Machine-learning estimates (not calculations)

- Hf4Cu2Zn3O12 (C2/c, monoclinic): ML-r²SCAN+U hole mass 6.0 m_e
- Ca2MnPtO6 (C2/m): ML-r²SCAN+U+rVV10 hole mass 2.57 m_e
- TiIn2Na2Se6 (P-1, triclinic): ML-DFT-r2SCAN hole mass 0.85 m_e
- NaGa(SeO4)2 (I-4): ML-DFT-r2SCAN hole mass 7.7 m_e